Estimated by a model fitted to DFT

surrogate r²SCAN+rVV10 gives Pm-3m MgPd(110) on Pnma Cr3C(010) a work of interfacial separation of 3.6 J m⁻².